Neural-network predictions for materials that may not exist (not simulated directly).

1. LaYSb2O8 [I-4]: ML-r2SCAN meta-GGA (remark: without LO-TO splitting) ω_max(Γ) 725 cm^-1
2. CuFe2F9 [C2]: ML-r2SCAN+U (remark: without LO-TO splitting) ω_max(Γ) 630 cm^-1
3. Na3Zr2Ga2Ni2Bi3 [Cmc21]: ML-r2SCAN meta-GGA (remark: without LO-TO splitting) ω_max(Γ) 263 cm^-1
4. Gd2Hf2O5Te2 [I4/mmm]: ML-r2SCAN meta-GGA (remark: without LO-TO splitting) ω_max(Γ) 817 cm^-1
5. Ti4Cr4Fe3Si6 [Cmcm]: ML-r2SCAN meta-GGA (remark: without LO-TO splitting) ω_max(Γ) 468 cm^-1
6. KAgNbOF5 [P4/nmm]: ML-r2SCAN meta-GGA (remark: without LO-TO splitting) ω_max(Γ) 937 cm^-1
7. FrLa4CoO8 [Cmmm]: ML-r2SCAN+U (remark: without LO-TO splitting) ω_max(Γ) 655 cm^-1
8. ZnAl3SiN5 [P21]: ML-r2SCAN meta-GGA (remark: without LO-TO splitting) ω_max(Γ) 878 cm^-1
9. TmCuW2O8 [P2/c]: ML-r2SCAN meta-GGA (remark: without LO-TO splitting) ω_max(Γ) 881 cm^-1
10. Y2GeSe4 [C2/m]: ML-r2SCAN+rVV10 (remark: without LO-TO splitting) ω_max(Γ) 221 cm^-1
11. DyEr3Ti3SnP [P-62m]: ML-r2SCAN meta-GGA (remark: without LO-TO splitting) ω_max(Γ) 288 cm^-1
12. BaZn3Mn4O12 [R-3m]: ML-r2SCAN+U (remark: without LO-TO splitting) ω_max(Γ) 718 cm^-1